The following values are all machine-learning estimates of the named functional's results, rather than calculations or measurements. Some random noise has been added.

With the surrogate r2SCAN+rVV10 functional, the relaxed work of separation (impurity left on the energetically preferred surface) for an interface holding 3.2 atoms/nm² of F between In(101) and rhombohedral MoB2-type MoB2(10-14) (remark: this method has passed no lab check, and failed one on pairs that react) works out to 1.6 J/m².
What does surrogate HSE06 give for the pair binding energy (neutral charge states, negative if unbound) of the Ni interstitial directly beside Cl occupying one N site in GaN? 0.9 eV.
Checked the surrogate r2SCAN dopant segregation energy (positive if the dopant prefers the semiconductor interior to every interface site) for a single Al atom replacing Ge at the ZrMo2/Ge(111) interface (remark: an idealized interface) and got -0.88 eV.
If surrogate r2SCAN is used for a film of Bi(0001) on Al-ended Nb2AlC(0001) (211 MAX structure) with Al at a coverage of 0.57 ML at the interface (remark: not checked against measurements), the resulting relaxed separation work (lower of the values for leaving the impurity on the film or on the substrate) is 0.7 J/m2.
For the nearest-neighbour configuration of one Ru atom in an interstitial position and substitutional Nb on the Ge site in Ge (Fd-3m), the pair binding strength (energy by which the neutral pair lies below its separate neutral constituents) expected from surrogate HSE06 is about 1.86 eV.
For the Cl_O substitutional defect with the vanadium-on-Sn substitution as its nearest neighbour in SnO2, the neutral-state binding energy expected from surrogate HSE06 is about 1.5 eV.
With the surrogate r2SCAN functional, the interfacial segregation energy for a substitutional Be atom at the Si(111) face beneath a layer of Ta5Si3 (remark: an idealized interface) works out to -2.6 eV.
With exchange and correlation described by surrogate r2SCAN, the relaxed work of adhesion for an interface holding Al at 8.3 atoms per nm² between Ru(0001) and TaN(10-10) (tungsten carbide structure) (remark: not checked against measurements) is 2.2 J/m2.
When an extra Hf atom between lattice sites with interstitial Pd as its nearest neighbour in SiGe, ordered as zinc blende (the real alloy is random) is treated with surrogate HSE06, the binding energy (cost of moving the two defects far apart, all species neutral) is 1.49 eV.
The surrogate r2SCAN data give the segregation energy (final minus initial energy as the dopant leaves the semiconductor interior for the best interface site) for amorphous PrYO3 on Ge(001) with one Te atom in place of a host Ge atom at the interface (remark: an idealized interface; a learned potential made the glass) as about -3.7 eV.
With surrogate r2SCAN, the work of separation for Pb(111) on Ti-ended Mn5Si3-type Ti5Si3(10-11) with 10.7 atoms/nm² of Si between them (remark: not checked against measurements) is 0.84 J/m2.
The table lists the surrogate r2SCAN relaxed interfacial work of separation for Cu(001)/HfO2(110) (polar orthorhombic hafnia structure) with a sheet density of 8.2e14 F atoms per cm² between film and substrate (remark: not checked against measurements) as 1.3 J/m2.
Q: What is the surrogate r2SCAN best-site segregation energy (interface minus semiconductor interior) for one Pd atom in an interstitial position at the buried interface of YPt2-covered Si(110) (remark: an idealized interface)? A: about -1.35 eV.
We consider the first-neighbour pair formed by an extra Pt atom between lattice sites and substitutional Ni in Si (Fd-3m) (remark: all defects neutral), for which the surrogate HSE06 defect-defect binding energy is 1.7 eV.
